Estimated by a model fitted to DFT

{"formula": "MgO", "sg": "Fm-3m", "case": "mobile interstitial N carrying total charge +3, rock-salt", "xc": "ML-predicted HSE06", "rate-limiting migration barrier [eV]": 1.37}
{"formula": "zinc-blende AlAs", "sg": "F-43m", "case": "Zr_Al-Li_i pair", "xc": "ML-estimated HSE06", "binding energy of the +2 complex [eV]": -0.21}